Surrogate-model predictions

ML-DFT-HSE06 gives the complex formed by substitutional Cl on the Se site and substitutional Be on the Zn site in ZnSe a binding energy E_b (positive if bound) for (Be_Zn-Cl_Se)^{+1} formed from Be_Zn^{0} + Cl_Se^{+1} of 0.1 eV.

ML-DFT-HSE06 gives the complex formed by F at an interstitial site and substitutional Sr on the La site in A-La2O3 a binding energy E_b (positive if bound) for (Sr_La-F_i)^{-2} formed from Sr_La^{-1} + F_i^{-1} of 0.14 eV.

surrogate DFT-HSE06 gives the complex formed by substitutional Y on the Zr site and substitutional Te on the O site in monoclinic ZrO2 [P2_1/c] (remark: shallow levels aren't counted) a trap level E_t − E_v (−1/+1) of 2.14 eV.

ML-predicted DFT-HSE06 gives the complex formed by substitutional F on the O site and substitutional B on the Sn site in romarchite (SnO) a binding energy E_b (positive if bound) for E_F at the CBM of 0.56 eV.